Predictions of a model fitted to DFT for real and hypothetical materials.

ML-HSE06+SOC run on GeSn (Sn content 12.5%)–SiGe (Ge content 40.625%) heterointerface grown on Ge(001) (remark: this method failed a lab check) finished: conduction-band edge of Si0.59375Ge0.40625 above that of Ge0.875Sn0.125 = -0.36 eV
ML-HSE06+SOC run on GaAsP (P content 25%)–GaAs heterointerface grown on InP(001) (remark: this method failed a lab check) finished: conduction-band edge of GaAs above that of GaAs0.75P0.25 = -0.12 eV
ML-HSE06+SOC run on AlGaSb (Al content 6.25%)–MgS0.3125Se0.5625Te0.125 heterointerface grown on In0.25Al0.75Sb(001) (remark: this method failed a lab check) finished: conduction-band edge of MgS0.3125Se0.5625Te0.125 above that of Al0.0625Ga0.9375Sb = 0.40 eV
ML-HSE06+SOC run on AlGaSb (Al content 68.75%)–In0.125Al0.875As0.125Sb0.875 heterointerface grown on Hg0.3125Cd0.6875S(001) (remark: this method failed a lab check) finished: conduction-band edge of In0.125Al0.875As0.125Sb0.875 above that of Al0.6875Ga0.3125Sb = -0.08 eV
ML-HSE06+SOC run on CdMgTe (Cd content 18.75%)–HgCdTe (Hg content 62.5%) heterointerface grown on MgS0.1875Te0.8125(001) (remark: this method failed a lab check) finished: conduction-band edge of Hg0.625Cd0.375Te above that of Cd0.1875Mg0.8125Te = -1.52 eV
ML-HSE06+SOC run on GaAsSb (Sb content 25%)–Al0.25Ga0.75As0.4375P0.5625 heterointerface grown on Ge(110) (remark: this method failed a lab check) finished: conduction-band edge of Al0.25Ga0.75As0.4375P0.5625 above that of GaAs0.75Sb0.25 = 0.21 eV
ML-HSE06+SOC run on InAlN (In content 37.5%)–AlGaN (Al content 31.25%) heterointerface grown on GaN(0001) (remark: this method failed a lab check) finished: conduction-band edge of Al0.3125Ga0.6875N above that of In0.375Al0.625N = 0.78 eV
ML-HSE06+SOC run on InGaAs (In content 50%)–InAs heterointerface grown on In0.3125Ga0.6875P(110) (remark: this method failed a lab check) finished: conduction-band edge of InAs above that of In0.5Ga0.5As = -0.38 eV
ML-HSE06+SOC run on Al0.1875Ga0.8125P0.5625Sb0.4375/GaSb on GaSb(110) (remark: this method failed a lab check) finished: conduction-band edge of GaSb above that of Al0.1875Ga0.8125P0.5625Sb0.4375 = 0.42 eV
ML-HSE06+SOC run on HgCdS (Hg content 37.5%)–MgSe heterointerface grown on InP(001) (remark: this method failed a lab check) finished: conduction-band edge of MgSe above that of Hg0.375Cd0.625S = 1.63 eV
ML-HSE06+SOC run on AlGaN (Al content 87.5%)–InN heterointerface grown on AlN(0001) (remark: this method failed a lab check) finished: conduction-band edge of InN above that of Al0.875Ga0.125N = -1.58 eV
ML-HSE06+SOC run on In0.125Al0.125Ga0.75As0.4375Sb0.5625–MgSSe (Se content 75%) heterointerface grown on InP(001) (remark: this method failed a lab check) finished: conduction-band edge of MgS0.25Se0.75 above that of In0.125Al0.125Ga0.75As0.4375Sb0.5625 = 0.40 eV
ML-HSE06+SOC run on CdS0.3125Se0.5625Te0.125–GaSb heterointerface grown on GaSb(001) (remark: this method failed a lab check) finished: conduction-band edge of GaSb above that of CdS0.3125Se0.5625Te0.125 = 0.58 eV
ML-HSE06+SOC run on AlP–Al0.375Ga0.625As0.0625P0.9375 heterointerface grown on GaAs0.125P0.875(110) (remark: this method failed a lab check) finished: conduction-band edge of Al0.375Ga0.625As0.0625P0.9375 above that of AlP = 0.39 eV
ML-HSE06+SOC run on GaAsSb (Sb content 25%)–In0.375Al0.625As0.25P0.75 heterointerface grown on Ge(110) (remark: this method failed a lab check) finished: conduction-band edge of In0.375Al0.625As0.25P0.75 above that of GaAs0.75Sb0.25 = 0.02 eV
ML-HSE06+SOC run on InGaAs (In content 50%)–In0.625Ga0.375As0.625Sb0.375 heterointerface grown on AlAs0.0625Sb0.9375(001) (remark: this method failed a lab check) finished: conduction-band edge of In0.625Ga0.375As0.625Sb0.375 above that of In0.5Ga0.5As = 0.14 eV
ML-HSE06+SOC run on Ge–ZnMgS (Zn content 43.75%) heterointerface grown on Zn0.25Mg0.75S(001) (remark: this method failed a lab check) finished: conduction-band edge of Zn0.4375Mg0.5625S above that of Ge = 0.30 eV
ML-HSE06+SOC run on InGaAs (In content 56.25%)–ZnSe heterointerface grown on In0.375Ga0.625As(001) (remark: this method failed a lab check) finished: conduction-band edge of ZnSe above that of In0.5625Ga0.4375As = 0.59 eV
ML-HSE06+SOC run on GaAs0.0625P0.3125Sb0.625–SiGe (Ge content 18.75%) heterointerface grown on Al0.5Ga0.5P(110) (remark: this method failed a lab check) finished: conduction-band edge of Si0.8125Ge0.1875 above that of GaAs0.0625P0.3125Sb0.625 = 0.08 eV
ML-HSE06+SOC run on InGaAs (In content 56.25%)–In0.125Al0.875As0.5Sb0.5 heterointerface grown on InP(001) (remark: this method failed a lab check) finished: conduction-band edge of In0.125Al0.875As0.5Sb0.5 above that of In0.5625Ga0.4375As = 0.97 eV
ML-HSE06+SOC run on In0.3125Ga0.6875P/ZnS0.25Se0.75 on GaAs(001) (remark: this method failed a lab check) finished: conduction-band edge of ZnS0.25Se0.75 above that of In0.3125Ga0.6875P = -0.11 eV
ML-HSE06+SOC run on Al0.3125Ga0.6875As0.625Sb0.375/AlSb on GaSb(110) (remark: this method failed a lab check) finished: conduction-band edge of AlSb above that of Al0.3125Ga0.6875As0.625Sb0.375 = 0.88 eV
ML-HSE06+SOC run on GaPSb (Sb content 75%)–GaAs heterointerface grown on InP(001) (remark: this method failed a lab check) finished: conduction-band edge of GaAs above that of GaP0.25Sb0.75 = -0.50 eV
ML-HSE06+SOC run on AlP/AlAs0.5P0.5 on GaP(001) (remark: this method failed a lab check) finished: conduction-band edge of AlAs0.5P0.5 above that of AlP = 0.05 eV
ML-HSE06+SOC run on AlP0.6875Sb0.3125/GaAs0.0625Sb0.9375 on InP(001) (remark: this method failed a lab check) finished: conduction-band edge of GaAs0.0625Sb0.9375 above that of AlP0.6875Sb0.3125 = 0.42 eV
ML-HSE06+SOC run on In0.125Al0.875As0.3125P0.6875/AlAs on GaAs(110) (remark: this method failed a lab check) finished: conduction-band edge of AlAs above that of In0.125Al0.875As0.3125P0.6875 = 0.11 eV
ML-HSE06+SOC run on InGaP (In content 81.25%)–HgCdS (Hg content 56.25%) heterointerface grown on GaAs(001) (remark: this method failed a lab check) finished: conduction-band edge of Hg0.5625Cd0.4375S above that of In0.8125Ga0.1875P = -0.97 eV
ML-HSE06+SOC run on AlAsSb (Sb content 62.5%)–AlSb heterointerface grown on AlSb(001) (remark: this method failed a lab check) finished: conduction-band edge of AlSb above that of AlAs0.375Sb0.625 = 0.35 eV
ML-HSE06+SOC run on GaAsP (P content 43.75%)–In0.8125Al0.1875As0.0625P0.9375 heterointerface grown on In0.5625Al0.4375As(001) (remark: this method failed a lab check) finished: conduction-band edge of In0.8125Al0.1875As0.0625P0.9375 above that of GaAs0.5625P0.4375 = 0.12 eV
ML-HSE06+SOC run on In0.8125Ga0.1875As0.6875Sb0.3125/In0.625Al0.1875Ga0.1875As0.5Sb0.5 on GaSb(110) (remark: this method failed a lab check) finished: conduction-band edge of In0.625Al0.1875Ga0.1875As0.5Sb0.5 above that of In0.8125Ga0.1875As0.6875Sb0.3125 = 0.40 eV
ML-HSE06+SOC run on MgZnO (Mg content 25%)–InAlN (In content 31.25%) heterointerface grown on AlN(0001) (remark: this method failed a lab check) finished: conduction-band edge of In0.3125Al0.6875N above that of Mg0.25Zn0.75O = -0.24 eV
ML-HSE06+SOC run on GaAsSb (Sb content 68.75%)–InSb heterointerface grown on In0.1875Al0.8125As(001) (remark: this method failed a lab check) finished: conduction-band edge of InSb above that of GaAs0.3125Sb0.6875 = -0.43 eV